Surrogate-model predictions

cubic aluminum(110)/tetragonal iron trigallide (001) junction
functional: surrogate r²SCAN+rVV10
remark: this method failed a lab check: work of separation
work of separation: 2.2 J/m²

tetragonal Zr$_3$GeO$_8$(001)/tetragonal Ba$_2$OTe(001) junction
functional: surrogate r²SCAN+rVV10
work of separation: 0.7 J/m²

monoclinic zirconium molybdate (001)/tetragonal AlGaAs$_2$(100) [zincblende (110)] junction
functional: surrogate r²SCAN+rVV10
work of separation: 1 J/m²

P63/mmc MnSb(10-10) on Fd-3m Ge(110)
functional: surrogate r²SCAN+rVV10
remark: this method failed a lab check: work of separation
work of separation: 1.9 J/m²

monoclinic tantalum ditelluride (20$\bar{1}$)/cubic sodium iodide (100) junction
functional: surrogate r²SCAN+rVV10
remark: this method failed a lab check: work of separation
work of separation: 0.2 J/m²

P63/mmc Ta4AlC3(0001) on R-3c TeO3(01-12)
functional: surrogate r²SCAN+rVV10
remark: this method failed a lab check: work of separation
work of separation: 8.2 J/m²

P6/mmm NbB2(0001) on I-42d AgGaSe2(101)
functional: surrogate r²SCAN+rVV10
remark: this method failed a lab check: work of separation
work of separation: 2.7 J/m²

P63/mmc Tc(10-11) on I-42d AgAlTe2(103)
functional: surrogate r²SCAN+rVV10
remark: this method failed a lab check: work of separation
work of separation: 2.4 J/m²

cubic NdHg(110)/rhombohedral LaCuO$_3$(01$\bar{1}$2) junction
functional: surrogate r²SCAN+rVV10
work of separation: 5.4 J/m²

Pnma Co2Si(001) on Cmc21 Si2N2O(010)
functional: surrogate r²SCAN+rVV10
remark: this method failed a lab check: work of separation
work of separation: 2.1 J/m²

TiN(001) on Mg-ended KMgF3(001) (cubic perovskite structure)
functional: surrogate r²SCAN+rVV10
remark: this method failed a lab check: a work of adhesion's change between two substrates
work of separation: 0.6 J/m²

orthorhombic SRO(010)/hexagonal rhenium(10$\bar{1}$1) junction
functional: surrogate r²SCAN+rVV10
work of separation: 4.4 J/m²

orthorhombic copper monotelluride (001)/cubic YNiBi(100) junction
functional: surrogate r²SCAN+rVV10
remark: this method failed a lab check: work of separation
work of separation: 0.9 J/m²

Pnma PdSi(011) on Cmcm ZrSi2(010)
functional: surrogate r²SCAN+rVV10
work of separation: 3 J/m²

cubic magnesium oxide (100)/tetragonal KGa$_3$(112) junction
functional: surrogate r²SCAN+rVV10
work of separation: 0.5 J/m²

P6222 NbGe2(0001) on Pm-3m LaPd3(111)
functional: surrogate r²SCAN+rVV10
work of separation: 2.6 J/m²